To the reader: each result here is what a machine-learned model estimates the named functional would give, not a calculation or measurement. Some random noise has been added.

The work of adhesion (energy per area to part the interface into relaxed surfaces, leaving the impurity where the energy is lower) obtained with ML-estimated r2SCAN for Sc-ended ScB2(11-21) (aluminium diboride structure) coated with NiAl(110), with 0.43 ML of B at the boundary (remark: not checked against measurements) is 2.7 J/m2.
The predicted work of separation for the Cr(110)/tungsten carbide-type TaN(10-10) stack with 0.42 ML of P between the layers (remark: not checked against measurements), using ML-estimated r2SCAN, is about 0.4 J/m2.
The film-substrate work of separation (including relaxation, with the impurity remaining on the surface where it is more stable) for Pd(001) deposited over an amount of Cl equivalent to 2/3 ML on ZrO2(101) (tetragonal zirconia structure) (remark: this method failed a lab check: a work of adhesion's change between two substrates), according to ML-estimated r2SCAN+rVV10, is 0.31 J/m².
What does ML-estimated r2SCAN+rVV10 give for the work of separation of Ta2O5(100) (B-type pentoxide structure) covered first with Cl at an areal density of 10.0 nm^-2 and then with Ta(110) (remark: this method failed a lab check: a work of adhesion's change between two substrates)? 0.5 J/m².
Density functional theory with ML-estimated r2SCAN puts the work of separation after relaxation for the Rh(001)-on-4H-type SiC(10-10) interface carrying N impurities at 9.7e14 cm⁻² (remark: not checked against measurements) at 2.9 J/m².
For an overlayer of Rh(001) on PdCoO2(01-12) (delafossite structure) with 1.4e15 atoms/cm² of O at the buried interface (remark: not checked against measurements), the ML-estimated r2SCAN work of adhesion (energy per area to part the interface into relaxed surfaces, leaving the impurity where the energy is lower) is about 1.3 J/m².
Going by ML-estimated r2SCAN+rVV10, the work of separation (relaxed, with the impurity staying on whichever surface gives the lower energy) for the Ir(001)/corundum-type Al2O3(0001) interface after the addition of 0.73 ML of O (remark: this method failed a lab check: a work of adhesion's change between two substrates) should be 1.2 J/m2.
The relaxed separation work (lower of the values for leaving the impurity on the film or on the substrate) obtained with ML-estimated r2SCAN+rVV10 for a film of Pd(001) on X2 oxyorthosilicate-type Y2SiO5(-111) with Zr at 0.89 monolayer coverage at the interface (remark: this method failed a lab check: a work of adhesion's change between two substrates) is 2.1 J/m2.
The ML-estimated r2SCAN functional places the work of separation after relaxation for Tl(0001) on LiTaO3(10-10) (lithium niobate structure) with 1.67 ML of F trapped beneath the film (remark: not checked against measurements) at 0.8 J/m².
This section concerns the Co(0001)/X1 oxyorthosilicate-type La2SiO5(100) junction incorporating 13.3 atoms of H per square nanometre (remark: this method failed a lab check: a work of adhesion's change between two substrates), whose impurity-modified work of separation in ML-estimated r2SCAN+rVV10 is 0.6 J/m².
